* glassy B$_{0.67}$Si$_{0.17}$Ca$_{0.16}$O$_{x}$: ML-r2SCAN+rVV10 (remark: a learned potential made the glass) formation energy -2.76 eV atom⁻¹